crystalline Ta3HfC4/ZrO2 interface, with 7 O/nm² at the interface by ML-r2SCAN (remark: a learned potential made the glass) => work of adhesion W_ad for rigid separation 2.9 J/m^2
crystalline Zr3WC4/HfO2 interface by ML-r2SCAN (remark: a learned potential made the glass) => work of adhesion W_ad for rigid separation 1.8 J/m^2
largely disordered AgRe/ZrO2 interface, with 2 O/nm² at the interface by ML-r2SCAN (remark: a learned potential made the glass) => work of adhesion W_ad for rigid separation 1.9 J/m^2
Zr/ZrO2 interface, with 4.5 O/nm² at the interface by ML-r2SCAN (remark: a learned potential made the glass) => work of adhesion W_ad for rigid separation 3.9 J/m^2
crystalline Hf3MoN4/Al2O3 interface, with 7 O/nm² at the interface by ML-r2SCAN (remark: a learned potential made the glass) => work of adhesion W_ad for rigid separation 4.4 J/m^2
crystalline Si3Sc/HfSiO4 interface, with 7 O/nm² at the interface by ML-r2SCAN (remark: a learned potential made the glass) => work of adhesion W_ad for rigid separation 2.0 J/m^2
Lu3Y/HfSiO4 interface, with 4.5 O/nm² at the interface by ML-r2SCAN (remark: a learned potential made the glass) => work of adhesion W_ad for rigid separation 3.3 J/m^2
crystalline Pt3Hf on amorphous HfSiO4 with 7 O/nm² between them by ML-r2SCAN (remark: a learned potential made the glass) => work of adhesion W_ad for rigid separation 2.4 J/m^2
crystalline Hf3MoC4/Al2O3 interface, with 2 O/nm² at the interface by ML-r2SCAN (remark: a learned potential made the glass) => work of adhesion W_ad for rigid separation 3.3 J/m^2
crystalline Ru/SiO2 interface by ML-r2SCAN (remark: a learned potential made the glass) => work of adhesion W_ad for rigid separation 0.7 J/m^2
CoRu/ZrO2 interface, with 7 O/nm² at the interface by ML-r2SCAN (remark: a learned potential made the glass) => work of adhesion W_ad for rigid separation 2.2 J/m^2
crystalline Nb3TiN4/HfSiO4 interface by ML-r2SCAN (remark: a learned potential made the glass) => work of adhesion W_ad for rigid separation 1.1 J/m^2
largely disordered IrLu/Al2O3 interface, with 7 O/nm² at the interface by ML-r2SCAN (remark: a learned potential made the glass) => work of adhesion W_ad for rigid separation 3.6 J/m^2
crystalline Al3Ta/ZrO2 interface, with 4.5 O/nm² at the interface by ML-r2SCAN (remark: a learned potential made the glass) => work of adhesion W_ad for rigid separation 2.8 J/m^2
LuBe/HfO2 interface by ML-r2SCAN (remark: a learned potential made the glass) => work of adhesion W_ad for rigid separation 3.8 J/m^2
InTc/ZrO2 interface by ML-r2SCAN (remark: a learned potential made the glass) => work of adhesion W_ad for rigid separation 0.5 J/m^2
Nb3Ni/SiO2 interface by ML-r2SCAN (remark: a learned potential made the glass) => work of adhesion W_ad for rigid separation 1.9 J/m^2
HfZn/SiO2 interface by ML-r2SCAN (remark: a learned potential made the glass) => work of adhesion W_ad for rigid separation 1.3 J/m^2
largely disordered LaY/Al2O3 interface, with 7 O/nm² at the interface by ML-r2SCAN (remark: a learned potential made the glass) => work of adhesion W_ad for rigid separation 3.3 J/m^2
AgOs/Al2O3 interface by ML-r2SCAN (remark: a learned potential made the glass) => work of adhesion W_ad for rigid separation 0.6 J/m^2
crystalline AlTc/Al2O3 interface, with 2 O/nm² at the interface by ML-r2SCAN (remark: a learned potential made the glass) => work of adhesion W_ad for rigid separation 2.2 J/m^2
La3Ir/HfO2 interface, with 4.5 O/nm² at the interface by ML-r2SCAN (remark: a learned potential made the glass) => work of adhesion W_ad for rigid separation 3.4 J/m^2
largely disordered Pb3Ti on amorphous HfSiO4 by ML-r2SCAN (remark: a learned potential made the glass) => work of adhesion W_ad for rigid separation 0.6 J/m^2
CoNi on amorphous HfSiO4 by ML-r2SCAN (remark: a learned potential made the glass) => work of adhesion W_ad for rigid separation 1.1 J/m^2